Source of all values: a machine-learned model estimating the named method's output, not calculations or measurements. Some random noise has been added.

For Se on Si's site next to interstitial Pt in diamond cubic Si (Fd-3m), the ML-predicted HSE E<sub>b</sub> for neutral defects (isolated defects minus complex) is 0.8 eV.
ML-predicted HSE | the beryllium–vacancy pair (V_Ge–Be_Ge) in Ge (germanium) | binding energy (positive if they attract) (between neutral defects) | 0.7 eV
Next is the Cr_i defect bound to the In2V complex in diamond-cubic germanium (No. 227), where ML-predicted HSE puts the interstitial binding energy (relative to the existing neutral cluster and a distant neutral interstitial, positive if bound) at 1.94 eV.
ML-predicted HSE puts the total binding energy (energy released on assembling the neutral cluster from isolated neutral defects) for a vacancy whose nearest neighbours include one B and three Te in diamond cubic Si (Fd-3m) at about 9.40 eV.
